Properties predicted by machine learning for possibly hypothetical materials (not first-principles results):

We ran an ML model of a dielectric-dependent hybrid + spin-orbit coupling on LaAl0.5Sc0.5O3/AgSbO3 on AgNbO3(001) (remark: this method failed a lab check) and found that its E_v(first layer) - E_v(second layer) is -0.69 eV. We ran an ML model of a dielectric-dependent hybrid + spin-orbit coupling on the junction between KTaxNb1−xO3 (x = 0.25) and PbHfO3, coherently strained to (001)-oriented AgTaO3 (remark: this method failed a lab check) and found that its E_v(first layer) - E_v(second layer) is -0.89 eV. When Sr0.5Pb0.5Zr0.5Sn0.5O3/PbTi0.5Ge0.5O3 on SrTiO3(001) is calculated with an ML model of a dielectric-dependent hybrid + spin-orbit coupling (remark: this method failed a lab check), the E_v(first layer) - E_v(second layer) is -0.23 eV. We ran an ML model of a dielectric-dependent hybrid + spin-orbit coupling on the junction between Ca0.5Pb0.5Zr0.5Ge0.5O3 and BaHfxSn1−xO3 (x = 0.75), coherently strained to (001)-oriented SrTiO3 (remark: this method failed a lab check) and found that its E_v(first layer) - E_v(second layer) is 1.56 eV. When the junction between LaScO3 and LaScxLu1−xO3 (x = 0.5), coherently strained to (001)-oriented LaGa0.75Sc0.25O3 is calculated with an ML model of a dielectric-dependent hybrid + spin-orbit coupling (remark: this method failed a lab check), the E_v(first layer) - E_v(second layer) is -0.32 eV. We ran an ML model of a dielectric-dependent hybrid + spin-orbit coupling on YGa0.75Lu0.25O3/BaSn0.5Hf0.5O3 on PbTiO3(001) (remark: this method failed a lab check) and found that its E_v(first layer) - E_v(second layer) is 0.57 eV. We ran an ML model of a dielectric-dependent hybrid + spin-orbit coupling on the junction between KNbO3 and KTaxNb1−xO3 (x = 0.5), coherently strained to (001)-oriented BiScO3 (remark: this method failed a lab check) and found that its E_v(first layer) - E_v(second layer) is 0.13 eV. We ran an ML model of a dielectric-dependent hybrid + spin-orbit coupling on the junction between LaxY1−xInO3 (x = 0.5) and LaAlxSc1−xO3 (x = 0.25), coherently strained to (001)-oriented KTaO3 (remark: this method failed a lab check) and found that its E_v(first layer) - E_v(second layer) is 0.11 eV. When the junction between β-Al1.25In0.25Ga0.5O3 and β-AlxIn1−xGaO3 (x = 0.75), coherently strained to (010)-oriented β-Al0.25Ga1.75O3 is calculated with an ML model of a dielectric-dependent hybrid + spin-orbit coupling (remark: this method failed a lab check), the E_v(first layer) - E_v(second layer) is -0.16 eV. We ran an ML model of a dielectric-dependent hybrid + spin-orbit coupling on the junction between β-(InxGa1−x)2O3 (x = 0.25) and β-AlxIn1−xGaO3 (x = 0.75), coherently strained to (−201)-oriented β-Ga2O3 (remark: this method failed a lab check) and found that its E_v(first layer) - E_v(second layer) is 0.28 eV. When SrSnO3/PbSn0.5Ti0.5O3 on SrHfO3(001) is calculated with an ML model of a dielectric-dependent hybrid + spin-orbit coupling (remark: this method failed a lab check), the E_v(first layer) - E_v(second layer) is -1.38 eV. We ran an ML model of a dielectric-dependent hybrid + spin-orbit coupling on the junction between NaNbO3 and SrTiO3, coherently strained to (001)-oriented YAl0.25Lu0.75O3 (remark: this method failed a lab check) and found that its E_v(first layer) - E_v(second layer) is -0.20 eV. When the junction between NaTaxSb1−xO3 (x = 0.75) and KTaxSb1−xO3 (x = 0.5), coherently strained to (001)-oriented SrTiO3 is calculated with an ML model of a dielectric-dependent hybrid + spin-orbit coupling (remark: this method failed a lab check), the E_v(first layer) - E_v(second layer) is 0.11 eV. When the junction between CaSnO3 and LaGaxSc1−xO3 (x = 0.25), coherently strained to (001)-oriented PbSnO3 is calculated with an ML model of a dielectric-dependent hybrid + spin-orbit coupling (remark: this method failed a lab check), the E_v(first layer) - E_v(second layer) is -0.68 eV. When NaTa0.25Sb0.75O3/LaGa0.5Sc0.5O3 on LaGaO3(001) is calculated with an ML model of a dielectric-dependent hybrid + spin-orbit coupling (remark: this method failed a lab check), the E_v(first layer) - E_v(second layer) is -0.73 eV. We ran an ML model of a dielectric-dependent hybrid + spin-orbit coupling on the junction between BaHfxGe1−xO3 (x = 0.5) and LaScO3, coherently strained to (001)-oriented Ba0.5Pb0.5Sn0.5Ti0.5O3 (remark: this method failed a lab check) and found that its E_v(first layer) - E_v(second layer) is -0.34 eV. When the junction between β-AlGaO3 and β-Al0.75In0.5Ga0.75O3, coherently strained to (010)-oriented β-Al0.5Ga1.5O3 is calculated with an ML model of a dielectric-dependent hybrid + spin-orbit coupling (remark: this method failed a lab check), the E_v(first layer) - E_v(second layer) is -0.09 eV. We ran an ML model of a dielectric-dependent hybrid + spin-orbit coupling on the junction between Ba0.5Sr0.5Hf0.25Sn0.75O3 and KTaO3, coherently strained to (001)-oriented SrTiO3 (remark: this method failed a lab check) and found that its E_v(first layer) - E_v(second layer) is -0.20 eV. When the junction between BaHfxGe1−xO3 (x = 0.75) and BaSnO3, coherently strained to (001)-oriented Ba0.5Sr0.5ZrO3 is calculated with an ML model of a dielectric-dependent hybrid + spin-orbit coupling (remark: this method failed a lab check), the E_v(first layer) - E_v(second layer) is 0.18 eV. We ran an ML model of a dielectric-dependent hybrid + spin-orbit coupling on Ba0.5Sr0.5Hf0.25Sn0.75O3/KNbO3 on PrScO3(001) (remark: this method failed a lab check) and found that its E_v(first layer) - E_v(second layer) is -0.63 eV. When β-Al0.25In0.5Ga1.25O3/β-Al1.25In0.5Ga0.25O3 on β-Al0.25Ga1.75O3(001) is calculated with an ML model of a dielectric-dependent hybrid + spin-orbit coupling (remark: this method failed a lab check), the E_v(first layer) - E_v(second layer) is 0.31 eV. When the junction between BaxCa1−xTiO3 (x = 0.5) and Ca0.5Pb0.5Hf0.75Ti0.25O3, coherently strained to (001)-oriented Ba0.5Sr0.5TiO3 is calculated with an ML model of a dielectric-dependent hybrid + spin-orbit coupling (remark: this method failed a lab check), the E_v(first layer) - E_v(second layer) is -1.01 eV. When the junction between La0.5Y0.5Sc0.75Lu0.25O3 and SrSnxTi1−xO3 (x = 0.5), coherently strained to (001)-oriented SrTiO3 is calculated with an ML model of a dielectric-dependent hybrid + spin-orbit coupling (remark: this method failed a lab check), the E_v(first layer) - E_v(second layer) is 0.68 eV. When the junction between YScO3 and Ba0.5Pb0.5Sn0.25Ti0.75O3, coherently strained to (001)-oriented PrScO3 is calculated with an ML model of a dielectric-dependent hybrid + spin-orbit coupling (remark: this method failed a lab check), the E_v(first layer) - E_v(second layer) is -0.50 eV. When the junction between BaSnO3 and LaInO3, coherently strained to (001)-oriented BiLuO3 is calculated with an ML model of a dielectric-dependent hybrid + spin-orbit coupling (remark: this method failed a lab check), the E_v(first layer) - E_v(second layer) is -0.54 eV. We ran an ML model of a dielectric-dependent hybrid + spin-orbit coupling on the junction between Ba0.5Sr0.5Sn0.5Ti0.5O3 and PbHfxTi1−xO3 (x = 0.75), coherently strained to (001)-oriented K0.5Na0.5TaO3 (remark: this method failed a lab check) and found that its E_v(first layer) - E_v(second layer) is -1.27 eV. We ran an ML model of a dielectric-dependent hybrid + spin-orbit coupling on the junction between NaTaxSb1−xO3 (x = 0.25) and KTaO3, coherently strained to (001)-oriented SrHfO3 (remark: this method failed a lab check) and found that its E_v(first layer) - E_v(second layer) is -0.28 eV. We ran an ML model of a dielectric-dependent hybrid + spin-orbit coupling on the junction between CaSnO3 and SrHfO3, coherently strained to (001)-oriented SrHf0.75Ti0.25O3 (remark: this method failed a lab check) and found that its E_v(first layer) - E_v(second layer) is -0.26 eV. We ran an ML model of a dielectric-dependent hybrid + spin-orbit coupling on the junction between Ca0.5Pb0.5Zr0.5Hf0.5O3 and SrxPb1−xZrO3 (x = 0.5), coherently strained to (001)-oriented Ba0.5Sr0.5TiO3 (remark: this method failed a lab check) and found that its E_v(first layer) - E_v(second layer) is 0.10 eV. We ran an ML model of a dielectric-dependent hybrid + spin-orbit coupling on the junction between β-AlInxGa1−xO3 (x = 0.5) and β-Al0.5In0.25Ga1.25O3, coherently strained to (010)-oriented β-Al0.25In0.25Ga1.5O3 (remark: this method failed a lab check) and found that its E_v(first layer) - E_v(second layer) is -0.16 eV. We ran an ML model of a dielectric-dependent hybrid + spin-orbit coupling on SrTiO3/SrZr0.75Ti0.25O3 on LaScO3(001) (remark: this method failed a lab check) and found that its E_v(first layer) - E_v(second layer) is 0.70 eV. When BiScO3/Sr0.5Pb0.5Zr0.25Sn0.75O3 on La0.5Bi0.5LuO3(001) is calculated with an ML model of a dielectric-dependent hybrid + spin-orbit coupling (remark: this method failed a lab check), the E_v(first layer) - E_v(second layer) is 0.25 eV.